Learned estimates of DFT results for known or invented materials (not first-principles results).

| formula | symmetry | case | theory | remark | result |
|---|---|---|---|---|---|
| GdAl3FeGe | Amm2 | - | ML-r²SCAN | - | shear modulus 64 GPa |
| Ba0.5Pb0.5Hf0.5Ti0.5O3/Ba0.5Sr0.5Hf0.75Ti0.25O3 heterojunction (substrate: BaSn0.25Ti0.75O3(001)) | - | - | an ML model of a dielectric-dependent hybrid with spin–orbit coupling | this method failed a lab check | conduction band lineup (Ba0.5Sr0.5Hf0.75Ti0.25O3 measured from Ba0.5Pb0.5Hf0.5Ti0.5O3) 0.21 eV |
| MgS0.625Te0.375/ZnSe on In0.232Ga0.768As(110) | - | - | ML-HSE06 with spin–orbit coupling | this method failed a lab check | valence band lineup (MgS0.625Te0.375 measured from ZnSe) 0.07 eV |
| cubic Cs2PtBr6 (cesium hexabromoplatinate) | Fm-3m | - | ML-r2SCAN+rVV10 | - | formation energy -1.24 eV/atom |
| orthorhombic BaPdSi2 | Pmmn | - | ML-r²SCAN | - | estimated Eg 0.00 eV |
| monoclinic CaFeF5 | P2_1/c | - | ML-r2SCAN+U and HSE06 | - | static εr 7.5 |
| rhombohedral Ag3SbTe3 | R3c | neutral Te monovacancy, Te-rich | ML-r²SCAN | - | energy of formation 1.27 eV |
| amorphous gallium-antimony-tellurium-selenium (31 at.% Ga, 56 at.% Sb, 7 at.% Te and 6 at.% Se) | - | - | ML-r2SCAN with HSE06's shift | a learned potential made the glass; this method failed a lab check | estimated Tauc gap 0.27 eV |
| orthorhombic Mg2Al10NiB2N8 | Pmmn | - | ML-r²SCAN | - | formation energy -1.15 eV/atom |
| ZrNiSi2 | Cmcm | - | ML-r2SCAN, quasi-harmonic to first order | - | r²SCAN orientation-averaged coefficient of linear thermal expansion at 300 K 8.6 ppm/K |
| trigonal CsInFe2Cl8 | P-3 | - | ML-r2SCAN+U+rVV10 | - | estimated Eg 1.91 eV |
| beta-strontium aluminate | P6_3 | - | ML-r²SCAN | - | direction-averaged coefficient of linear thermal expansion (CLTE) at 300 K 6.4 ppm/K |
| HfGeSe | P4/nmm | - | ML-r2SCAN+rVV10 | - | estimated Eg 0.00 eV |
| Sb2O5 | C2/c | (010) surface | ML-r²SCAN | - | r2SCAN-calculated hydrogen adsorption energy ΔE_H -1.16 eV |
| Os3Ti gate on a-HfO2, with 4.5 interfacial O atoms per nm² | - | - | ML-r²SCAN | a learned potential made the glass; this method failed a lab check | WF_eff 4.51 eV |
| orthorhombic Sr9Ce3GaS23 | Pmmn | - | ML-r2SCAN+rVV10 | - | shear modulus 28.2 GPa |
| Ni3Nb gate on a-HfO2, with 2 interfacial O atoms per nm² | - | - | ML-r²SCAN | a learned potential made the glass | rigid work of separation 3.03 J m⁻² |
| a-Sc17.8Si15.6Ti2.9O63.7 | - | - | an ML model of a learned potential | - | dens. 3.05 g/cc |
| Ru2P on AlGaSb2(001) | - | - | ML-r²SCAN | - | interfacial energy 0.66 J m⁻² |
| Ba2Ge | Fm-3m | (210) surface | ML-r2SCAN+rVV10 | - | surface energy per unit area 0.54 J m⁻² |
| monoclinic Ga4Sn3O12 | C2/m | - | ML-HSE06 | - | estimated Eg 3.50 eV |
| monoclinic YAgSe2 | Cm | - | ML-r²SCAN | - | formation energy -1.41 eV/atom |
| Np3GeSe2 | C2/m | - | ML-r²SCAN | - | bulk modulus B0 66 GPa |
| hexagonal CePt4B | P6/mmm | - | ML-r²SCAN | - | bulk modulus B0 194 GPa |